Surrogate-model predictions

Within ML-estimated r²SCAN+rVV10, a film of Rb2P3(111) on AlSb(110) is found to have a work of separation W_sep of 0.55 J m⁻².